Machine-learning estimates, not calculations

With ML-estimated HSE06, we obtain for the sulfur–chromium complex (S(Si)–Cr(i)) in diamond cubic Si (remark: shallow levels aren't counted) a transition level above valence band (+2/+1) of 0.1 eV.

With ML-estimated HSE06, we obtain for the phosphorus–sulfur complex (PSi–SO) in α-quartz SiO2 (remark: shallow levels aren't counted) a transition level above valence band (+1/-1) of 5.55 eV.

Calculations on the magnesium–potassium complex (Mg(Hf)–K(i)) in HfO2 (Pca21, orthorhombic) with ML-HSE06 (remark: shallow levels aren't counted) yield a transition level above valence band (+1/-1) of 1.02 eV.

With ML-estimated HSE06, we obtain for Ti on Zr's site next to interstitial Cu in monoclinic ZrO2 (P21/c) (remark: shallow levels aren't counted) a transition level above valence band (0/-1) of 4.76 eV.